{"compound": "Hf5ThScC7", "space_group": "Amm2", "method": "ML-DFT-r2SCAN", "vibrational free energy at 200 K [meV/atom]": 50.8}
{"compound": "Ba12CuRu3O28", "space_group": "P1", "method": "ML-DFT-r2SCAN", "energetic preference for ferromagnetism over the lowest-lying alternative ordering [meV per magnetic atom]": 0}
{"compound": "SrCaZn4In2", "space_group": "R-3m", "method": "ML-DFT-r2SCAN", "DOS(EF) [per eV per atom]": 0.342}
{"compound": "ZnIn2TeSe3", "space_group": "P2/m", "method": "ML-r2SCAN+rVV10", "stiffness coefficient c66 [GPa]": 20.5}
{"compound": "RbK2AgBr4", "space_group": "P2/m", "method": "ML-r2SCAN+SOC", "conduction-band spin-splitting constant α [eV Å]": 0.0000}
{"compound": "V4WCr3", "space_group": "Pmmm", "method": "ML-DFT-r2SCAN", "imaginary part of the interband dielectric function at 0.75 eV": 31.7}
{"compound": "Rb2ZrAs2", "space_group": "Ibam", "method": "ML-DFT-r2SCAN", "stiffness coefficient c11 [GPa]": 30}
{"compound": "C11H6Sn2N6O", "space_group": "Ima2", "method": "ML-r2SCAN+SOC", "energy separation of the spin-split conduction bands [meV]": 0.2}